Q: What does ML-r2SCAN with HSE06 band edges give for P on Cu's site in Mn8FeCu4O14 (space group P1) (in the growth that favours it most) (remark: further charges may be stable)?
A: The defect formation energy at the valence band maximum (q = 0) is 3.3 eV.

Q: What does ML-r2SCAN+rVV10 with HSE06 band edges give for a calcium substitutional on cadmium (CaCd) in CdSe (space group P6₃mc) (growth conditions giving the lowest defect formation energy) (remark: further charges may be stable)?
A: The defect formation energy at the valence band maximum (q = 0) is 0.6 eV.

Q: What does ML-r2SCAN+rVV10 with HSE06 band edges give for a magnesium substitutional on tin (MgSn) in SnTe (space group Pnma) (growth conditions giving the lowest defect formation energy) (remark: further charges may be stable)?
A: The defect formation energy at the valence band maximum (q = 0) is 0.7 eV.

Task: estimate the ML-r2SCAN with HSE06 band edges result for a fluorine substitutional on oxygen (FO) in TiNb₃O₆ (space group R-3) (growth conditions giving the lowest defect formation energy) (remark: further charges may be stable).
Answer: defect formation energy at the valence band maximum (q = 0) 0.9 eV

Task: estimate the ML-r2SCAN with HSE06 band edges result for Se on Zn's site in CdZnSe2 (space group Pna21) (in the growth that favours it most) (remark: further charges may be stable).
Answer: defect formation energy at the valence band maximum (q = 0) 1.6 eV

Q: What does ML-r2SCAN+rVV10 with HSE06 band edges give for F on Te's site in BaYCuTe3 (space group Cmcm) (in the growth that favours it most) (remark: further charges may be stable)?
A: The defect formation energy at the valence band maximum (q = 0) is 2.4 eV.

Task: estimate the ML-r2SCAN with HSE06 band edges result for a lithium substitutional on strontium (LiSr) in SrSO₄ (space group Pnma) (growth conditions giving the lowest defect formation energy) (remark: further charges may be stable).
Answer: defect formation energy at the valence band maximum (q = 0) 2.1 eV

Task: estimate the ML-r2SCAN with HSE06 band edges result for an aluminum antisite on the gallium site (AlGa) in Ga₃AlN₄ (space group P-43m) (growth conditions giving the lowest defect formation energy) (remark: further charges may be stable).
Answer: defect formation energy at the valence band maximum (q = 0) 0.0 eV

Task: estimate the ML-r2SCAN with HSE06 band edges result for a zinc antisite on the silver site (ZnAg) in Ag₂ZnGeSe₄ (space group I-4) (growth conditions giving the lowest defect formation energy) (remark: further charges may be stable).
Answer: defect formation energy at the valence band maximum (q = 0) 1.0 eV

Task: estimate the ML-r2SCAN+rVV10 with HSE06 band edges result for interstitial aluminum (Alᵢ) in ScAlSb₂ (space group I-42d) (growth conditions giving the lowest defect formation energy) (remark: further charges may be stable).
Answer: defect formation energy at the valence band maximum (q = 0) 2.0 eV

Q: What does ML-r2SCAN+rVV10 with HSE06 band edges give for F on Te's site in Zn3Te2Se (space group Cc) (in the growth that favours it most) (remark: further charges may be stable)?
A: The defect formation energy at the valence band maximum (q = 0) is 2.5 eV.

Task: estimate the ML-r2SCAN+rVV10 with HSE06 band edges result for a silicon substitutional on gallium (SiGa) in GaN (space group F-43m) (growth conditions giving the lowest defect formation energy) (remark: further charges may be stable).
Answer: defect formation energy at the valence band maximum (q = 0) 0.9 eV

Q: What does ML-r2SCAN with HSE06 band edges give for a bismuth vacancy (VBi) in Ti₂Ir₂BiSb (space group Pm) (growth conditions giving the lowest defect formation energy) (remark: further charges may be stable)?
A: The defect formation energy at the valence band maximum (q = 0) is 4.2 eV.

Task: estimate the ML-r2SCAN with HSE06 band edges result for Cl on O's site in SrO (space group Fm-3m) (in the growth that favours it most) (remark: further charges may be stable).
Answer: defect formation energy at the valence band maximum (q = 0) 2.3 eV

Q: What does ML-r2SCAN+rVV10 with HSE06 band edges give for a selenium antisite on the cadmium site (SeCd) in CdMgSe₂ (space group I-42d) (growth conditions giving the lowest defect formation energy) (remark: further charges may be stable)?
A: The defect formation energy at the valence band maximum (q = 0) is 1.7 eV.

Task: estimate the ML-r2SCAN with HSE06 band edges result for As on Ge's site in Ge3Si13 (space group P1) (in the growth that favours it most) (remark: further charges may be stable).
Answer: defect formation energy at the valence band maximum (q = 0) 0.9 eV